Properties predicted by machine learning for real and hypothetical materials (not first-principles results).

| crystal | space group | method | result |
|---|---|---|---|
| SbLiS2 | R-3m | ML-r2SCAN+rVV10 | E_coh per atom 3.36 eV/atom |
| pyrochlore Bi2Ir2O7(100) on top of tetragonal Ba3SiO5(001) | - | ML-r2SCAN+rVV10 | interfacial dipole 2.83 eV |
| ScY3O6 | P21/m | ML-HSE06 hybrid DFT | estimated band gap with SOC 4.50 eV |
| ZrMn3P | Pm-3m | ML-r2SCAN meta-GGA | bulk modulus of elasticity 99 GPa |
| ZrNbO4F | P2221 | ML-r2SCAN meta-GGA | magnitude of dh 0.00 pC/N |
| Al6As2N | Fm-3m | ML-r2SCAN meta-GGA | Re(ε) at 633 nm 2.7 |
| Zr2TaCo | P4/mmm | ML-r2SCAN meta-GGA | imaginary part of the dielectric constant due to interband transitions at 1.5 eV 30.2 |
| CaErIn2 | P4/mmm | ML-r2SCAN meta-GGA | resistivity–mean free path product along the worst axis 18.1 ×10⁻¹⁶ Ω m² |
| CsBiIn2Br6 | R3 | ML-r2SCAN+rVV10 shifted to the HSE06 gap | refractive index perpendicular to the c axis at 589 nm 2.24 |
| ScNi12 | I4/mmm | ML-r2SCAN meta-GGA | quasi-static Q_LSPR (−ε1/ε2) at 633 nm 0.39 |
| ZrSiTe4 | Cmc21 | ML-r2SCAN+rVV10 | B/G 1.41 |
| CaNi2In2 | C2/m | ML-r2SCAN meta-GGA | quasi-static Q_LSPR (−ε1/ε2) at 633 nm 0.48 |